Machine-learning estimates, not calculations

According to ML-HSE06, the V_Sc-Mn_i complex in cubic Sc2O3 (space group Ia-3) has an energy lowering upon pairing, v_Sc(-3) + Mn_i(+2) → v_Sc–Mn_i(-1) of 3.55 eV.
At the estimated HSE06 level, a complex of a H atom at an interstitial site and an extra, interstitial Mn atom in hexagonal GaN shows a binding energy (positive if they attract) (H_i(+1) + Mn_i(+2) → H_i–Mn_i(+3)) of -0.62 eV.
According to ML-predicted HSE06, a nearest-neighbor pair of substitutional Si on the N sublattice and Li in place of one B atom in bulk hexagonal BN has a binding energy associated with Li_B(-1) + Si_N(+1) → Li_B–Si_N(0) of 4.09 eV.
According to estimated HSE06, Ag on Hf's site next to a vacancy of Zr in HfZrO4 (space group Pc) (an ordered alloy) has an energy lowering upon pairing, Ag_Hf(-3) + v_Zr(-1) → Ag_Hf–v_Zr(-4) of 0.44 eV.
According to ML-HSE06, an extra, interstitial carbon atom beside phosphorus in place of one oxygen atom in rutile GeO2 (space group P42/mnm) has a pair binding energy at total charge +7 of -1.76 eV.
According to ML-HSE06, Be occupying one Sn site paired with Cr at an interstitial site at nearest-neighbour distance in α-SnO (space group P4/nmm) has an association energy for Be_Sn(0) + Cr_i(+1) → Be_Sn–Cr_i(+1) of 2 eV.
At the ML-predicted HSE06 level, an extra, interstitial H atom beside Ti in place of one Ga atom in monoclinic Ga2O3 shows a binding energy (positive if they attract) (Ti_Ga(+1) + H_i(+1) → Ti_Ga–H_i(+2)) of -0.39 eV.
According to ML-HSE06, a single Ti atom replacing Ge with Cu at an interstitial site as its nearest neighbour in diamond-cubic Ge (space group Fd-3m) has a reaction energy gain for Ti_Ge(0) + Cu_i(+1) → Ti_Ge–Cu_i(+1) of 0.19 eV.
At the ML-predicted HSE06 level, P at a site normally held by Si in the first coordination shell of the Be interstitial in low quartz (SiO2) shows a binding energy (positive if they attract) (between neutral defects) of 1.47 eV.
At the estimated HSE06 level, Re on the Ti site next to a F_i interstitial in rutile TiO2 shows an association energy for Re_Ti(0) + F_i(-1) → Re_Ti–F_i(-1) of 0.09 eV.
According to surrogate HSE06, the Ca_Ga-Si_As complex in zinc-blende GaAs has a defect-pair binding energy for Ca_Ga(-1) + Si_As(-1) → Ca_Ga–Si_As(-2) of -0.67 eV.
According to ML-estimated HSE06, one Ga atom in place of a host C atom and a single S atom replacing C side by side in cubic diamond (C) has a charge-neutral pair binding energy of 4.12 eV.
At the ML-estimated HSE06 level, a Na_Al substitution paired with interstitial Cr in α-Al2O3 shows a defect-pair binding energy for Na_Al(-2) + Cr_i(+3) → Na_Al–Cr_i(+1) of 3.24 eV.
At the surrogate HSE06 level, Mn substituting for Zn paired with Se replacing an O atom in wurtzite ZnO (space group P63mc) shows a defect-pair binding energy for Mn_Zn(+1) + Se_O(0) → Mn_Zn–Se_O(+1) of 0.44 eV.
According to ML-predicted HSE06, C on Si's site next to interstitial Li in 3C-SiC (space group F-43m) has a binding energy (positive if they attract) (between neutral defects) of 0.37 eV.
According to ML-HSE06, N substituting for S next to an extra F atom between lattice sites in 2H-MoS2 has a binding energy (positive if they attract) (N_S(-1) + F_i(-1) → N_S–F_i(-2)) of -0.14 eV.